ML-r²SCAN predicts that Mg2Ga3B9S4 (P31m) has a spin-orbit-corrected cohesive energy E_coh of 4.92 eV per atom. ML-r2SCAN+rVV10 predicts that Ga3Sb (Pmm2) has a volume-normalized absorption cross section of a small nanosphere in water (700–1350 nm) of 1.55 μm²/μm³. ML-r2SCAN+rVV10 and r2SCAN predicts that Na3InPbS4 (Pbcn) has an IIR of the strongest band of 451 km/mol. ML-r2SCAN+U gives AlTi3O8 (P-4m2) a largest frequency gap in the phonon band structure of 38 cm^-1.